compound & space group & system & method & remark & result \\
\hline
Zr$_{3}$Au contact on ZnSe (110) & - & - & ML-r²SCAN with HSE06 band edges & this method failed a lab check & electron barrier 0.5 eV \\
GaN channel with an amorphous Ge$_{0.6}$B$_{0.4}$O$_{1.8}$ dielectric & - & - & ML-r²SCAN with hybrid band edges & a learned potential made the glass; this method failed a lab check & electron barrier 2.0 eV \\
amorphous Hf66Si19Mo15 oxide & - & - & ML-DFT (r2SCAN) & a learned potential made the glass & static dielectric constant 14 \\
Ti$_{3}$Au contact on AlAs (001) & - & - & ML-DFT (r2SCAN) & - & interface energy 0.5 J/m² \\
AuCo deposited on amorphous HfO$_{2}$, with 2 O/nm² at the interface & - & - & ML-DFT (r2SCAN) & a learned potential made the glass; this method failed a lab check & effective work function 5.2 eV \\
Y$_{24}$Hf$_{3}$N$_{8}$O$_{16}$F$_{6}$(21$\bar{3}$0) & P$\bar{3}$m1 & - & ML-r²SCAN+rVV10 & - & surface energy 1.4 J/m2 \\
CsK$_{3}$Ga$_{2}$As$_{6}$P$_{3}$(10$\bar{1}$) & Cm & - & ML-DFT (r2SCAN) & - & ionization energy 3.5 eV \\
NiCu$_{5}$Ga$_{2}$ & Pbam & - & ML-DFT (r2SCAN) & - & formation energy -0.1 eV/atom \\
Ga7AlSb8 & F-43m & interstitial Sb & ML-hybrid DFT (HSE06) & further charges may be stable & transition level above valence band (0/-1) 0.6 eV \\
Bi$_{2}$MgS$_{4}$ & C2/m & - & ML-DFT (r2SCAN) & without LO-TO splitting & highest zone-center phonon frequency 324 cm-1 \\
Ba$_{6}$Bi$_{2}$PN & P2$_{1}$/c & - & ML-hybrid DFT (HSE06) & - & estimated band gap 1.2 eV \\
Pa-3 RuS2(100) on Fm-3m KF(100) & - & - & ML-r²SCAN+rVV10 with HSE06 band edges & - & valence offset (film less substrate) 2.1 eV \\